Machine-learning estimates, not calculations

* 4H-SiC, Ga at a site normally held by Si and Se at a site normally held by C side by side: surrogate HSE06 (remark: shallow levels aren't counted) +1/0 level, VBM-referenced 2.94 eV
* monoclinic HfO2, Fe_Hf-N_i complex: ML-estimated HSE06 (remark: shallow levels aren't counted) thermodynamic +1/0 level above the valence band 2.26 eV
* low quartz (SiO2), arsenic in place of one silicon atom next to beryllium on the silicon site: ML-estimated HSE06 (remark: shallow levels aren't counted) (+1/0) level measured from the valence band maximum 1.06 eV
* α-Al2O3, Mg at a site normally held by Al adjacent to interstitial Ni: ML-predicted HSE06 (remark: shallow levels aren't counted) E(0/-1) − E_VBM 4.88 eV
* β-Ga2O3, Ti on the Ga sublattice in the first coordination shell of an extra Mn atom between lattice sites: ML-HSE06 (remark: shallow levels aren't counted) +3/+2 level relative to the VBM 2.16 eV